However they are worded, all statements below give machine-learned estimates of the named method's results, not calculations or measurements. Some random noise has been added.

Method: estimated hybrid DFT (HSE06); property: binding energy of the complex for neutral defects (positive if bound); structure: a pair made of Sc on the Si site and Bi on the Si site in ZrSiO$_4$ (#141); value: about 5.2 eV.
The estimated hybrid DFT (HSE06) functional places the binding energy (positive if they attract) (between neutral defects) for Ni on Ga's site next to S on As's site in CuAu-I ordered InGaAs2 (P-4m2, an ordered alloy) at about 0.7 eV.
For reference, the estimated hybrid DFT (HSE06) interstitial-to-cluster binding energy for the defect in diamond-cubic Ge made by adding nickel at an interstitial site to a vacant site bordered by four B in substitutional positions (remark: all defects neutral) is 1.8 eV.
In the estimated hybrid DFT (HSE06) description of the Pd_Zn–S_i center in ZnTe, the binding energy (isolated defects minus complex) for neutral defects is 2.0 eV.
System: the Bi_Ge substitutional defect at the junction of Ag₃Sn and Ge (001) (remark: an idealized interface); functional: estimated DFT (r2SCAN); segregation energy (dopant energy at the best interface site minus that inside the semiconductor): about -1.4 eV.
The short answer is that the estimated DFT (r2SCAN) relaxed film-substrate work of separation for Pd (111)/MoO₂ (1̄01) (tugarinovite type) with fluorine impurities at 1.4e15 cm⁻² between film and substrate (remark: not checked against measurements) is 1.2 J m⁻².
The entry for a Ni–Ag defect pair (Niᵢ–Agᵢ) in anatase titanium dioxide records the estimated hybrid DFT (HSE06) Eb for neutral defects (positive = bound) as 0.39 eV.
The E_bind (neutral defects, energy cost of separating the pair) for the Ni_i–Ag_i pair in zinc blende Si0.5Ge0.5 (chemically ordered alloy), according to estimated hybrid DFT (HSE06), is 0.6 eV.
Evaluating the binding energy (neutral pair from neutral constituents, isolated defects minus complex) for a Li substitutional on Y next to an Al interstitial in cubic yttria with estimated hybrid DFT (HSE06) gives about 7.7 eV.
